According to an ML model of the study of adsorption in HSE06+D4 (starting from r²SCAN's structures), PdZn$_{47}$Ge$_6$(10$\bar{1}$0) [P$\bar{6}$] has a CO adsorption energy (HSE06+D4) of -0.50 eV.
At the ML-DFT (r2SCAN) level, In$_2$Ti$_5$N$_3$(10$\bar{1}$4) [R$\bar{3}$m] shows a COOH adsorption energy using the regularized-restored SCAN (r²SCAN) functional of -2.34 eV.
According to ML-DFT (r2SCAN), Li$_6$Ga$_4$CoC$_{10}$(0001) [P$\bar{3}$m1] has a r²SCAN adsorption energy of O of 0.50 eV.
At the ML-DFT (r2SCAN) level, the (10-3) surface of Sr2Zr5N8 [C2/m] shows a CO adsorption energy using the regularized-restored SCAN (r²SCAN) functional of -1.48 eV.